# Predictions of a model fitted to DFT for real and hypothetical materials (not simulated directly)

AlCuGaPtZn in P4/mbm / ML-r²SCAN / single-crystal elastic constant C12: 104 GPa
Cr2MgNa4NbO12 in Cmm2 / ML-r²SCAN / single-crystal elastic constant C12: 32 GPa
Cu2Ge2LaMg in P-3m1 / ML-r²SCAN / single-crystal elastic constant C12: 58 GPa
BiV2O5 in C2 / ML-r²SCAN+U / single-crystal elastic constant C12: 74 GPa
Ga8La3Rh3 in Immm / ML-r²SCAN / single-crystal elastic constant C12: 67 GPa
BaPdZn2 in Cmcm / ML-r²SCAN / single-crystal elastic constant C12: 30 GPa
AsCoNbO6 in P-31c / ML-r²SCAN+U / single-crystal elastic constant C12: 160 GPa
AlPt6Rh4Sn6 in P6/mmm / ML-r²SCAN / single-crystal elastic constant C12: 143 GPa